ZnBi2Se4 in C2/m, substitutional Sc on the Se site | ML-HSE (remark: further charges may be stable) | (1+/0) defect level above the top of the valence band: 1.12 eV
RhMo3 in P4/mmm | ML-r²SCAN | ωp: 6.08 eV